Approximate values from a learned model for possibly hypothetical materials (not simulated directly):

With ML-r2SCAN, we obtain for Ni3Ru on amorphous Al2O3 (remark: a learned potential made the glass; this method failed a lab check) a Φ<sub>m</sub>,eff of 4.44 eV. Calculations on a Co<sub>3</sub>W/a-HfSiO<sub>4</sub> gate stack with ML-r2SCAN (remark: a learned potential made the glass; this method failed a lab check) yield a Φ<sub>m</sub>,eff of 4.43 eV. With ML-r2SCAN, we obtain for a Sc/a-Al<sub>2</sub>O<sub>3</sub> gate stack (remark: a learned potential made the glass; this method failed a lab check) a Φ<sub>m</sub>,eff of 3.44 eV. With ML-r2SCAN, we obtain for a Tl<sub>3</sub>Zr/a-Al<sub>2</sub>O<sub>3</sub> gate stack, with 4.5 interfacial O atoms per nm² (remark: a learned potential made the glass; this method failed a lab check) a Φ<sub>m</sub>,eff of 4.39 eV.